monoclinic lead sesquioxide (100) on top of cubic cadmium telluride (100)
functional: ML-r2SCAN+rVV10 with HSE06 band edges
barrier height for holes going from the film to the substrate: -1.25 eV

La4SiB8O19 (P2/c)
functional: ML-HSE
predicted electronic band gap: 4.10 eV

orthorhombic CdScSbTe (C2221, no. 20)
functional: ML-r²SCAN
electronic contribution to the dielectric constant from r2SCAN: 14.1

crystalline Nb3OsN4 electrode on alumina, interfacial oxygen 4.5 nm⁻²
functional: ML-r²SCAN
remark: a learned potential made the glass
work of separation W_sep without relaxation: 3.51 J/m²